Machine-learning estimates, not calculations

We ran ML-estimated r²SCAN+rVV10 on TaB<sub>2</sub>(10-12) with a Ti<sub>5</sub>Te<sub>4</sub>(100) overlayer and found that its interfacial work of separation is 1.42 J/m2. We ran ML-estimated r²SCAN+rVV10 on MgH<sub>2</sub>(100) with a BaNiF<sub>6</sub>(11-20) overlayer and found that its interfacial work of separation is 1.22 J/m2. When LiAlGe(110) with a monoclinic Ga<sub>2</sub>O<sub>3</sub>(100) overlayer is calculated with ML-estimated r²SCAN+rVV10, the interfacial work of separation is 1.24 J/m2. When GaP(100) with a Sr<sub>2</sub>Nb<sub>2</sub>O<sub>7</sub>(010) overlayer is calculated with ML-estimated r²SCAN+rVV10, the interfacial work of separation is 0.61 J/m2. When LaSF(001) with a ZnGa<sub>2</sub>O<sub>4</sub>(100) overlayer is calculated with ML-estimated r²SCAN+rVV10, the interfacial work of separation is 1.82 J/m2. When Pm-3m ScPd3(110) on R3m NiS(11-20) is calculated with ML-estimated r²SCAN+rVV10, the interfacial work of separation is 2.42 J/m2. When Pt<sub>2</sub>Si(101) with a MoC(10-11) overlayer is calculated with ML-estimated r²SCAN+rVV10, the interfacial work of separation is 3.02 J/m2. When P-6m2 NbN(10-10) on P41212 TeO2(101) is calculated with ML-estimated r²SCAN+rVV10 (remark: this method failed a lab check: work of separation), the interfacial work of separation is 0.66 J/m2.